Calculated results with some random noise added

When the complex formed by substitutional strontium on the hafnium site and substitutional carbon on the oxygen site in monoclinic HfO$_{2}$ (P2$_{1}$/c) is calculated with approximate HSE06 (remark: C_O–Sr_Hf(+4) may not be converged; the host may rearrange around C_O(+6); C_O(+6) may not be converged), the binding energy for C$_\text{O}^{6+}$ + Sr$_\text{Hf}^{2-}$ ⇌ (C$_\text{O}$–Sr$_\text{Hf}$)$^{4+}$ (isolated defects minus complex) is 3.18 eV.